Surrogate-model predictions

formula; space group; case; theory; remark; result
ordered Hf0.5Zr0.5O2; Pc; Cu in an interstitial position complexed with F at the O position, ordered alloy; surrogate HSE06; shallow levels aren't counted; (0/-1) defect level above the top of the valence band 5.17 eV
α-quartz SiO2; P3221; Ga on Si's site next to Zn on Si's site; ML-HSE06; -; complex binding energy for (Ga_Si–Zn_Si)^{+1} from Ga_Si^{0} + Zn_Si^{+1} (isolated defects minus complex) 1.12 eV
boron nitride (BN); F-43m; Nb at the B position complexed with Ge at the B position; ML-predicted HSE06; -; complex binding energy for EF at the CBM (isolated defects minus complex) 1.72 eV
CaF2; Fm-3m; Al on Ca's site next to Na on Ca's site; surrogate HSE06; shallow levels aren't counted; (+1/0) defect level above the top of the valence band 0.99 eV
BeO; P63mc; As migration by the vacancy mechanism, wurtzite, on O's site, paired with a vacancy of O, charge +1; ML-r2SCAN; -; migration barrier 3.52 eV
monoclinic ZrO2; P21/c; Hf on Zr's site next to P on Zr's site; estimated HSE06; shallow levels aren't counted; (+2/+1) defect level below the bottom of the conduction band 4.82 eV
2H-tungsten diselenide; -; Mo at the W position complexed with As at the Se position; surrogate HSE06; shallow levels aren't counted; (0/-1) defect level above the top of the valence band 0.3 eV
4H-SiC; P63mc; Cl on C's site next to interstitial N; ML-HSE06; -; complex binding energy for EF at midgap (isolated defects minus complex) 1.74 eV
wurtzite gallium nitride; P63mc; Si at the N position complexed with Li at the Ga position; ML-predicted HSE06; -; complex binding energy for (Li_Ga–Si_N)^{+3} from Li_Ga^{0} + Si_N^{+3} (isolated defects minus complex) 6.04 eV
monoclinic gallium oxide; -; Ti at the Ga position complexed with Mo at the Ga position; ML-estimated HSE06; shallow levels aren't counted; (+2/+1) defect level above the top of the valence band 2.76 eV
monoclinic HfO2; P21/c; Cu on Hf's site next to I on O's site; ML-HSE06; shallow levels aren't counted; (0/-1) defect level above the top of the valence band 2.3 eV
cubic yttrium oxide; -; Ni in an interstitial position complexed with H in an interstitial position; estimated HSE06; shallow levels aren't counted; (-1/-2) defect level above the top of the valence band 5.63 eV